A fitted model's guesses for known or invented materials (not simulated directly)

When rhombohedral Ag$_2$LaAtO$_6$ [R-3] is calculated with ML-r²SCAN shifted to the HSE06 gap, the α$_{dir}$(589 nm) is 1 per μm.

We ran ML-r²SCAN+U+rVV10 shifted to the HSE06 gap on KMn6ZnHgCl17 [C2/c] and found that its α$_{dir}$(589 nm) is 0 per μm.

When CuTe3W2N3Cl3O19 [P21/c] is calculated with ML-r²SCAN+rVV10 shifted to the HSE06 gap, the α$_{dir}$(589 nm) is 0 per μm.

We ran ML-r²SCAN+rVV10 shifted to the HSE06 gap on trigonal antimony sulfide [P-3m1] and found that its α$_{dir}$(589 nm) is 22 per μm.

When monoclinic SrMg$_3$Pb$_2$O$_8$ [Pm] is calculated with ML-r²SCAN shifted to the HSE06 gap, the α$_{dir}$(589 nm) is 0 per μm.

When monoclinic BaCu$_8$Pb$_2$V$_6$O$_{26}$ [Pm] is calculated with ML-r²SCAN shifted to the HSE06 gap, the α$_{dir}$(589 nm) is 0 per μm.

When orthorhombic RbCsUTe$_4$ [Cmcm] is calculated with ML-r²SCAN+rVV10 shifted to the HSE06 gap, the α$_{dir}$(589 nm) is 22 per μm.

When Sr2NiWO6 [Fm-3m] is calculated with ML-r²SCAN+U shifted to the HSE06 gap, the α$_{dir}$(589 nm) is 0 per μm.

When tetragonal strontium magnesium disilicate [P-42$_1$m] is calculated with ML-r²SCAN shifted to the HSE06 gap, the α$_{dir}$(589 nm) is 0 per μm.

When monoclinic LiCa$_4$GaAs$_4$ [P2$_1$] is calculated with ML-r²SCAN shifted to the HSE06 gap, the α$_{dir}$(589 nm) is 2 per μm.

We ran ML-r²SCAN shifted to the HSE06 gap on monoclinic Li$_3$LaBi$_2$S$_6$ [C2/m] and found that its α$_{dir}$(589 nm) is 0 per μm.

When Mn3Si3Sb6S19 [P-1] is calculated with ML-r²SCAN+rVV10 shifted to the HSE06 gap, the α$_{dir}$(589 nm) is 0 per μm.

We ran ML-r²SCAN+U shifted to the HSE06 gap on triclinic Ba$_{16}$PaTa$_7$Cr$_8$O$_{48}$ [P-1] and found that its α$_{dir}$(589 nm) is 0 per μm.

When triclinic C$_{14}$H$_{20}$V$_2$O$_3$Se [P-1] is calculated with ML-r²SCAN+rVV10 shifted to the HSE06 gap, the α$_{dir}$(589 nm) is 0 per μm.

We ran ML-r²SCAN+U shifted to the HSE06 gap on monoclinic FeZr$_2$O$_5$ [C2/c] and found that its α$_{dir}$(589 nm) is 0 per μm.

When Ba3BAsS7 [Pnma] is calculated with ML-r²SCAN+rVV10 shifted to the HSE06 gap, the α$_{dir}$(589 nm) is 0 per μm.

We ran ML-r²SCAN+rVV10 shifted to the HSE06 gap on trigonal Tl$_2$ZnO$_2$F$_4$ [P3] and found that its α$_{dir}$(589 nm) is 0 per μm.

When triclinic Fr$_8$Na$_7$MgAg$_{14}$Br$_{31}$ [P-1] is calculated with ML-r²SCAN+rVV10 shifted to the HSE06 gap, the α$_{dir}$(589 nm) is 0 per μm.

We ran ML-r²SCAN shifted to the HSE06 gap on Cs2SiTe3O12 [R-3m] and found that its α$_{dir}$(589 nm) is 0 per μm.

We ran ML-r²SCAN shifted to the HSE06 gap on monoclinic NiIn$_2$O$_4$ [Cm] and found that its α$_{dir}$(589 nm) is 0 per μm.

We ran ML-r²SCAN+rVV10 shifted to the HSE06 gap on monoclinic RbSr$_2$NpBr$_8$ [P2/c] and found that its α$_{dir}$(589 nm) is 0 per μm.

We ran ML-r²SCAN shifted to the HSE06 gap on rhombohedral NaNb$_3$Cl$_8$ [R-3m] and found that its α$_{dir}$(589 nm) is 4 per μm.

When orthorhombic Pb$_5$(BS$_3$)$_3$Cl [C222$_1$] is calculated with ML-r²SCAN shifted to the HSE06 gap, the α$_{dir}$(589 nm) is 0 per μm.

When monoclinic AgIBr$_4$ [C2/c] is calculated with ML-r²SCAN+rVV10 shifted to the HSE06 gap, the α$_{dir}$(589 nm) is 0 per μm.